Machine-learning estimates, not calculations

surrogate r2SCAN run on SiC, As on C moving with a neighbouring V_C carrying total charge -2, 4H finished: migration energy = 3.36 eV